Surrogate-model predictions

Calculations on I4/m Ti5Se4(100) on Pm-3m TbZn(110) with ML-predicted r²SCAN+rVV10 yield a work of separation of 1.78 J/m². With ML-predicted r²SCAN+rVV10, we obtain for LuMg(110) deposited on KBr(110) (remark: this method failed a lab check: work of separation) a work of separation of 0.49 J/m². With ML-predicted r²SCAN+rVV10, we obtain for Ca3Ti2O7(100) deposited on LiF(100) a work of separation of 0.69 J/m². With ML-predicted r²SCAN+rVV10, we obtain for MoN(11-20) deposited on AgAlS2(103) (remark: this method failed a lab check: work of separation) a work of separation of 1.87 J/m². Calculations on Co2FeAl(111) deposited on bcc W(111) with ML-predicted r²SCAN+rVV10 yield a work of separation of 5.09 J/m². With ML-predicted r²SCAN+rVV10, we obtain for ZrTe(11-20) deposited on ZrPtGe(100) a work of separation of 2.16 J/m². Calculations on Cmcm LaRh(010) on F-43m ZnSe(110) with ML-predicted r²SCAN+rVV10 (remark: this method failed a lab check: work of separation) yield a work of separation of 1.04 J/m². Calculations on Nb4AlC3(0001) deposited on YGe(001) with ML-predicted r²SCAN+rVV10 yield a work of separation of 2.78 J/m². Calculations on Zr5Ge3(0001) deposited on Pt(100) with ML-predicted r²SCAN+rVV10 yield a work of separation of 5.8 J/m². Calculations on ZrSi2(001) deposited on Ba2NF(0001) with ML-predicted r²SCAN+rVV10 (remark: this method failed a lab check: work of separation) yield a work of separation of 0.94 J/m². Calculations on Imm2 SrSi6N8(010) on Fm-3m Li3Sb(111) with ML-predicted r²SCAN+rVV10 yield a work of separation of 1.22 J/m². Calculations on ZrGe(001) deposited on V5Si3(100) with ML-predicted r²SCAN+rVV10 yield a work of separation of 3.5 J/m².